# Neural-network predictions for known or invented materials (not first-principles results)

With ML-DFT (r2SCAN), we obtain for Mn12LaGa3 [Pmmm] a reflectance at 450 nm of 48 %.
With ML-DFT (r2SCAN), we obtain for Zr2Ti3Nb2 [C2/m, #12] a reflectance at 450 nm of 54 %.
With ML-r2SCAN+rVV10, we obtain for LaSSb2 [P4/mmm, #123] a reflectance at 450 nm of 47 %.
With ML-DFT (r2SCAN), we obtain for Ba8IrP2 [C2/m, #12] a reflectance at 450 nm of 33 %.
Calculations on Ti4CoPC2 [P-6m2, #187] with ML-DFT (r2SCAN) yield a reflectance at 450 nm of 50 %.
Calculations on La2Pt4AlGe3 [P-4m2, #115] with ML-DFT (r2SCAN) yield a reflectance at 450 nm of 40 %.
Calculations on TaNbSc2 [Fm-3m, #225] with ML-DFT (r2SCAN) yield a reflectance at 450 nm of 52 %.
Calculations on Sr2Ag2Au4Mg [I4/mmm, #139] with ML-DFT (r2SCAN) yield a reflectance at 450 nm of 63 %.
Calculations on La6PtZn5 [Immm] with ML-DFT (r2SCAN) yield a reflectance at 450 nm of 59 %.
Calculations on ZrBe3 [R-3m, #166] with ML-DFT (r2SCAN) yield a reflectance at 450 nm of 49 %.
With ML-r2SCAN+rVV10, we obtain for BiSc2F3 [I4mm, #107] a reflectance at 450 nm of 33 %.
Calculations on Y2Mg6Zr [P6/mmm, #191] with ML-DFT (r2SCAN) yield a reflectance at 450 nm of 58 %.